Surrogate-model predictions

With estimated r2SCAN+rVV10, we obtain for NaBr (100) on a Ba2NF (10-14) substrate a W_sep of 0.55 J/m2.
With estimated r2SCAN+rVV10, we obtain for Pbcn MgNb2O6(100) on R-3m RbTmO2(0001) a W_sep of 0.83 J/m2.
With estimated r2SCAN+rVV10, we obtain for Cr5B3 (101) on a GaAs (100) substrate (remark: this method failed a lab check: work of separation) a W_sep of 3.36 J/m2.
With estimated r2SCAN+rVV10, we obtain for Po (100) on an Au (111) substrate a W_sep of 1.14 J/m2.
Calculations on Fe (110) on a Pd3Sn (111) substrate with estimated r2SCAN+rVV10 yield a W_sep of 3.66 J/m2.
Calculations on P6/mmm LaGa2(10-12) on Fm-3m PbS(110) with estimated r2SCAN+rVV10 (remark: this method failed a lab check: work of separation) yield a W_sep of 1.47 J/m2.
Calculations on YCo5 (0001) on a Sr (0001) substrate with estimated r2SCAN+rVV10 yield a W_sep of 2.44 J/m2.
Calculations on Pt2Si (100) on a TiCoSb (110) substrate with estimated r2SCAN+rVV10 (remark: this method failed a lab check: work of separation) yield a W_sep of 3.23 J/m2.